Estimates, from a fitted model

Table. ML-estimated effective electron mass [m₀].
Cd1 I4 K2, 0.402